Estimates from a network trained on simulations for materials that may not exist (not calculations)

| compound | symmetry | method | vibrational free energy (200 K) [meV/atom] |
|---|---|---|---|
| potassium manganese bromide KMnBr3 | P63/mmc | ML-r2SCAN+U+rVV10 | -23.3 |
| cesium potassium hafnium selenide Cs2K6HfSe18 | C2/m | ML-r²SCAN | -16.1 |
| strontium tin selenide SrSn3Se4 | C2/m | ML-r²SCAN | -23.3 |
| Ba24Pt3Ti20O72C | P3m1 | ML-r²SCAN | 48.0 |
| aluminum hafnium sulfide Al2HfS5 | Pmm2 | ML-r²SCAN | 31.3 |
| cerium scandium copper selenide CeScCuSe3 | Pnma | ML-r²SCAN | -1.3 |
| Pb3ZrSr4Se5O4 | P63mc | ML-r²SCAN | 1.4 |
| lithium silver tin iodide LiAgSnI4 | I-4 | ML-r2SCAN+U+rVV10 | -31.6 |
| SrNi2P2O8 | R-3 | ML-r2SCAN+U | 76.0 |
| Zr3Fe21As8S32 | P2/c | ML-r²SCAN | 28.3 |
| Ta2Lu3Ba6AsO18 | C2/c | ML-r²SCAN | 39.8 |
| cadmium magnesium oxide CdMg3O4 | Pmn21 | ML-r²SCAN | 59.2 |